Estimates from a network trained on simulations for materials that may not exist

According to ML-r2SCAN, Fe6TeO12 [R-3] (at 300 K) has a phonon thermal conductivity (κ$_{ph}$) of 6.8 W/(m K).
According to ML-r2SCAN, Sr$_{2}$B$_{2}$O$_{5}$ (strontium pyroborate) [P2$_{1}$/c] (absolute temperature 300 K) has a phonon thermal conductivity (κ$_{ph}$) of 2.34 W/(m K).
At the ML-r2SCAN+rVV10 level, SrMgSeS [Amm2] (absolute temperature 300 K) shows a phonon thermal conductivity (κ$_{ph}$) of 3.7 W/(m K).
At the ML-r2SCAN level, Mg$_{7}$TiGe$_{3}$N$_{10}$ [Cm] (absolute temperature 300 K) shows a phonon thermal conductivity (κ$_{ph}$) of 35.5 W/(m K).